At the ML-r²SCAN level, trigonal strontium copper ruthenium oxide Sr<sub>3</sub>Cu<sub>2</sub>RuO<sub>9</sub> (P-3m1) shows a mean atomic volume of 12 Å³/atom.
At the ML-r2SCAN+SOC level, orthorhombic Ti<sub>2</sub>As<sub>2</sub>O<sub>7</sub> (Cmc2<sub>1</sub>) shows a linear spin-splitting coefficient for holes of 0.082 eV Å.